Surrogate-model predictions

Pb (100) [Fm-3m] on a CuInO<sub>2</sub> (01-12) [R-3m] substrate by ML-r²SCAN+rVV10 (remark: this method failed a lab check: work of separation) -> work of separation 0.7 J/m²
Os (0001) [P6<sub>3</sub>/mmc] on a NiAl (110) [Pm-3m] substrate by ML-r²SCAN+rVV10 -> work of separation 4.6 J/m²
Ca<sub>2</sub>SiO<sub>4</sub> (110) [Pnma] on a ZnO (10-10) [P6<sub>3</sub>mc] substrate by ML-r²SCAN+rVV10 -> work of separation 1.1 J/m²
W (111) [Im-3m] on a NbPd<sub>3</sub> (001) [I4/mmm] substrate by ML-r²SCAN+rVV10 -> work of separation 4.9 J/m²
Mn<sub>5</sub>Ge<sub>3</sub> (10-10) [P6<sub>3</sub>/mcm] on a ZrB<sub>2</sub> (10-11) [P6/mmm] substrate by ML-r²SCAN+rVV10 -> work of separation 2.8 J/m²
Sn-terminated SrSnO<sub>3</sub> (010) (orthorhombic perovskite type) with an Al (111) overlayer by ML-r²SCAN+rVV10 (remark: this method failed a lab check: a work of adhesion's change between two substrates) -> work of separation 2 J/m²
Fm-3m Au(110) on P4/nmm LaOCl(001) by ML-r²SCAN+rVV10 (remark: this method failed a lab check: work of separation) -> work of separation 0.5 J/m²
Pb (100) [Fm-3m] on a SrCO<sub>3</sub> (101) [Pnma] substrate by ML-r²SCAN+rVV10 (remark: this method failed a lab check: work of separation) -> work of separation 0.3 J/m²
Pm-3m BaSnO3(100) on F-43m NbFeSb(100) by ML-r²SCAN+rVV10 -> work of separation 2.4 J/m²
Pt<sub>3</sub>Ge<sub>2</sub> (100) [Pnma] on a Mo<sub>3</sub>Ge (110) [Pm-3n] substrate by ML-r²SCAN+rVV10 -> work of separation 4.1 J/m²
Pm-3m LaB6(111) on P-3m1 CaI2(0001) by ML-r²SCAN+rVV10 (remark: this method failed a lab check: work of separation) -> work of separation 0.3 J/m²
Pnma ZrPtGe(001) on I41/amd Sn(101) by ML-r²SCAN+rVV10 -> work of separation 2.3 J/m²
PtSe<sub>2</sub> (0001) [P-3m1] on a PtGe<sub>2</sub> (010) [Pnnm] substrate by ML-r²SCAN+rVV10 -> work of separation 0.6 J/m²
TaS<sub>2</sub> (0001) [P6<sub>3</sub>/mmc] on a PbSe (111) [Fm-3m] substrate by ML-r²SCAN+rVV10 (remark: this method failed a lab check: work of separation) -> work of separation 0.5 J/m²
Fm-3m LaH2(111) on P63/mcm Sc5Si3(0001) by ML-r²SCAN+rVV10 -> work of separation 1.6 J/m²
Hf<sub>3</sub>Ge<sub>2</sub> (100) [P4/mbm] on a Hf<sub>5</sub>Ge<sub>3</sub> (10-10) [P6<sub>3</sub>/mcm] substrate by ML-r²SCAN+rVV10 -> work of separation 3.5 J/m²